Estimated by a model fitted to DFT

monoclinic hafnium oxide, Si_O–Li_i center; estimated hybrid DFT (HSE06) (remark: shallow levels aren't counted); E(+7/+5) - E_VBM 1.77 eV